Under ambient conditions, AlYbS₆Se has an ML-estimated highest phonon frequency of 62.0 meV.

Under ambient conditions, GeAsS₃ has an ML-estimated fundamental gap of 2.81 electron-volts.

Under ambient conditions, Cr₂Sc₀.₀₄Ti₀.₉₆Te₄ has an ML-estimated thermal conductivity of 1.48 W/(m K).

Under ambient conditions, Zn₀.₈Be₀.₂Se has an ML-estimated thermal conductivity of 6.6 W/(m K).